Estimated by a model fitted to DFT

{"compound": "AuCu3-type TmIn3(100)/B2 TbMg(110) junction", "method": "surrogate r2SCAN+rVV10", "separation work [J m⁻²]": 2}
{"compound": "La(001)/YTaO4(010)", "method": "surrogate r2SCAN+rVV10", "remark": "this method failed a lab check: a work of adhesion's change between two substrates", "ideal work of separation (W_sep) [J m⁻²]": 1.2}
{"compound": "orthorhombic Sb2S3(100)/cubic K2SiF6(110) junction", "method": "surrogate r2SCAN+rVV10", "separation work [J m⁻²]": 0.2}
{"compound": "fcc Ac(100)/tetragonal SnF4(001) junction", "method": "surrogate r2SCAN+rVV10", "remark": "this method failed a lab check: work of separation", "separation work [J m⁻²]": 6.5}
{"compound": "Pm-3m LiTl(111) on Fm-3m HgPo(100)", "method": "surrogate r2SCAN+rVV10", "separation work [J m⁻²]": 1.3}
{"compound": "P-6m2 MoC(11-20) on P-62m Pt2Ge(11-21)", "method": "surrogate r2SCAN+rVV10", "separation work [J m⁻²]": 3.6}
{"compound": "tetragonal TaMoN(001)/body-centered tetragonal In(101) junction", "method": "surrogate r2SCAN+rVV10", "separation work [J m⁻²]": 1.3}
{"compound": "cubic CdSe(100)/cubic GaSb(100) junction", "method": "surrogate r2SCAN+rVV10", "separation work [J m⁻²]": 1}
{"compound": "I41md TaAs(101) on P21/c SrBiO3(10-1)", "method": "surrogate r2SCAN+rVV10", "remark": "this method failed a lab check: work of separation", "separation work [J m⁻²]": 2.9}
{"compound": "orthorhombic GeS(001)/cubic Cs2PbCl6(100) junction", "method": "surrogate r2SCAN+rVV10", "separation work [J m⁻²]": 0.2}
{"compound": "Pm-3m ScAl3(110) on Imma MgB7(010)", "method": "surrogate r2SCAN+rVV10", "remark": "this method failed a lab check: work of separation", "separation work [J m⁻²]": 2.8}
{"compound": "I4/mcm Ta2Ni(110) on Pnnm OsP2(101)", "method": "surrogate r2SCAN+rVV10", "remark": "this method failed a lab check: work of separation", "separation work [J m⁻²]": 4.7}
{"compound": "tetragonal Nb5Si3(101)/tetragonal TiAl3(112) junction", "method": "surrogate r2SCAN+rVV10", "separation work [J m⁻²]": 3.4}
{"compound": "Fd-3m NdMg2(110) on P63/mmc Co(0001)", "method": "surrogate r2SCAN+rVV10", "separation work [J m⁻²]": 3}
{"compound": "cubic LaPt2(110)/cubic GaN(110) junction", "method": "surrogate r2SCAN+rVV10", "remark": "this method failed a lab check: work of separation", "separation work [J m⁻²]": 2.2}
{"compound": "hexagonal NbN(10-10)/orthorhombic GeAsSe(001) junction", "method": "surrogate r2SCAN+rVV10", "remark": "this method failed a lab check: work of separation", "separation work [J m⁻²]": 0.3}